Surrogate-model predictions

formula  theory  remark  work of separation W_sep [J/m2]
Pnma Ru2Si(010) on Fd-3m LaRu2(100)  estimated r²SCAN+rVV10  -  3.78
NaCl-type KI(100) on top of SiO₂(100) [P4₁2₁2]  estimated r²SCAN+rVV10  -  1.08
wurtzite CuI(101̄0) on top of trigonal CaCd₂Sb₂(101̄1)  estimated r²SCAN+rVV10  -  0.41
scheelite-type CaWO₄(001) on top of zinc-blende BN(110)  estimated r²SCAN+rVV10  -  1.09
W-terminated tungsten carbide-structured WC(0001)–Sc(0001) interface  estimated r²SCAN+rVV10  this method has passed no lab check, and failed one on pairs that react  4.1
hexagonal AlN(101̄0) on top of tetragonal Cs₂HgO₂(110)  estimated r²SCAN+rVV10  -  1.39
Pm-3m SrHg(100) on F-43m GaSb(100)  estimated r²SCAN+rVV10  this method failed a lab check: work of separation  1.64
hexagonal Hf₅Si₃(0001) on top of cubic CoSi₂(111)  estimated r²SCAN+rVV10  -  3.81
orthorhombic LiC(112) on top of trigonal La₂O₂S(011̄1)  estimated r²SCAN+rVV10  -  0.79
spinel-structured MgGa₂O₄(001)–La(111) interface  estimated r²SCAN+rVV10  this method failed a lab check: a work of adhesion's change between two substrates  1.31
tetragonal Ta₂Si(101) on top of hexagonal WB₂(0001)  estimated r²SCAN+rVV10  -  4.97
Cmcm Fe3Al2Si4(001) on P6/mmm HfB2(11-20)  estimated r²SCAN+rVV10  -  4.31